According to ML-rev-vdW-DF2, triclinic RhIrS2IF (space group P-1) has an energy of formation of -0.63 eV/atom. According to ML-r2SCAN+rVV10, tetragonal RbPd2Te2 (space group I4/mmm) has an energy of formation of -0.58 eV/atom. At the ML-hybrid DFT (HSE06) level, YZr2VO8 (space group I-42m) shows an energy of formation of -3.29 eV/atom. At the ML-DFT (r2SCAN) level, orthorhombic Ti3VAl4 (space group Pmmm) shows an energy of formation of -0.40 eV/atom.